# Neural-network predictions for materials that may not exist

trigonal YLuO₂S (P3m1), V_{O}⁰, O-rich
functional: ML-r2SCAN+rVV10
formation energy E_f: 6.90 eV

tetragonal IrMnS₄ (I4₁md), V_{S}⁰, S-rich
functional: ML-DFT (r2SCAN)
formation energy E_f: 2.10 eV

cubic Ag₃Mg₅ (Im3̄m), V_{Mg}⁰, Mg-rich
functional: ML-DFT (r2SCAN)
formation energy E_f: 0.68 eV

Y4GeAs2 (I-42d), neutral Ge vacancy, Ge-rich
functional: ML-DFT (r2SCAN)
formation energy E_f: 3.36 eV

monoclinic V₄CaO₆ (P2₁/m), Vac_{V}⁰, V-rich
functional: ML-r2SCAN+U
formation energy E_f: 1.39 eV

tetragonal AgLi₂PO₄ (I4̄2m), V_{P}⁰, P-rich
functional: ML-DFT (r2SCAN)
formation energy E_f: 11.99 eV

tetragonal Sc₈Si₄PdPt₇ (I4̄m2), V_{Pt}⁰, Pt-rich
functional: ML-DFT (r2SCAN)
formation energy E_f: 1.98 eV

monoclinic MnCaO₂ (P2₁/m), V_{O}⁰, O-rich
functional: ML-DFT (r2SCAN)
formation energy E_f: 5.84 eV

orthorhombic CrLa₄OSe₆ (Pmn2₁), V_{Cr}⁰, Cr-rich
functional: ML-DFT (r2SCAN)
formation energy E_f: 0.27 eV

monoclinic GeRu₂O₅ (C2/c), V_{O}⁰, O-rich
functional: ML-DFT (r2SCAN)
formation energy E_f: 3.68 eV

Li2Al2W3TeO16 (P2), neutral O vacancy, O-rich
functional: ML-DFT (r2SCAN)
formation energy E_f: 1.87 eV

tetragonal Ru₅V₄Ta (P4/mmm), Vac_{Ru}⁰, Ru-rich
functional: ML-DFT (r2SCAN)
formation energy E_f: 1.88 eV

orthorhombic Mo₂Nb₂O₁₁ (Imm2), V_{O}⁰, O-rich
functional: ML-r2SCAN+rVV10
formation energy E_f: 2.72 eV

monoclinic MgAlO₅P (P2₁/c), V_{O}⁰, O-rich
functional: ML-r2SCAN+U
formation energy E_f: 5.33 eV

monoclinic Mn₃H₄SeN₂O₂ (P2), V_{O}⁰, O-rich
functional: ML-r2SCAN+rVV10
formation energy E_f: 3.92 eV

rhombohedral UPaLi₂O₆ (R3̄), V_{O}⁰, O-rich
functional: ML-DFT (r2SCAN)
formation energy E_f: 5.82 eV